Machine-learning estimates, not calculations

Crystal  Space group  Case  Theory  Result
alpha-Al2O3  R-3c  Sr on Al's site next to Ta on Al's site  estimated HSE06  E_b (Sr_Al⁻ + Ta_Al⁰ -> (Sr_Al–Ta_Al)⁻, energy cost of separating the pair) 0.31 eV
m-hafnium(IV) oxide  -  complex of Cu at the Hf position and Ca at the Hf position  estimated HSE06  E_b (Ca_Hf⁰ + Cu_Hf⁻ -> (Ca_Hf–Cu_Hf)⁻, energy cost of separating the pair) 1.28 eV
4H-carborundum  -  complex of F at the Si position and Au at the C position  ML-estimated HSE06  E_b (Au_C⁻ + F_Si⁺ -> (Au_C–F_Si)⁰, energy cost of separating the pair) 3.7 eV
m-zirconium(IV) oxide  -  complex of W at the Zr position and Ga at the O position  ML-HSE06  E_b (Fermi level at the host's own trapped hole's level, energy cost of separating the pair) -1.31 eV